Estimates, from a fitted model

For each compound: ML-estimated effective mass of electrons [m₀]; ML-estimated melting point T_m [K]; ML-estimated band gap E_g [electron volts]; ML-estimated bulk modulus B [GPa]; ML-estimated shear modulus G [GPa]
Pb$_{0.88}$Sn$_{0.12}$Se | 0.048 1300 0.09 52 26.3
BeCd$_2$As$_2$P$_8$ | 0.48 1100 1.21 63 34.4
Zn1.19Hg1.81P2 | 0.14 830 0.79 56 23.9
KAlCr2HgO6 | 0.8 1600 2.53 112 52
Ba$_2$AsH | 0.54 1300 1.22 27.4 17.7
Ba$_3$Ag$_5$GeP$_5$ | 0.33 1400 0.95 61 34.4
Cd$_{1.15}$In$_{1.36}$Ga$_{0.34}$Sn$_{0.15}$O$_4$ | 0.22 1700 3.10 160 50
Ca$_3$In$_2$P$_4$ | 0.33 1500 1.48 55 33.2
Tl0.67Y1.33Te3 | 0.44 1300 0.55 37.0 18.0
In$_{0.99}$Lu$_{0.01}$GaZnO$_4$ | 0.23 2000 3.35 177 64
RbBr$_{0.4}$I$_{0.6}$ | 0.37 900 5.93 12.5 5.6
Hg$_{0.94}$Mg$_{0.06}$Te | 0.029 890 0.19 42.7 14.0
Cd$_{1.45}$In$_{1.1}$Sn$_{0.18}$Ti$_{0.27}$O$_4$ | 0.25 1600 3.20 156 51
ordered Cr$_2$Cd$_2$NiTe$_{0.5}$Se$_{5.5}$ | 1.2 1200 0.79 63 24.1
Cd3Te2Br2 | 0.26 920 2.40 23.7 10.5
hafnium tetrabromide | 2.1 680 4.01 11.7 6.7
Na$_3$Sc$_3$Zn$_{12}$Te$_3$As$_{10}$ | 0.47 1400 0.80 52 27.4
Cd$_{1.15}$Y$_{0.85}$In$_{0.85}$Sn$_{0.15}$O$_4$ | 0.29 1800 3.44 148 49.1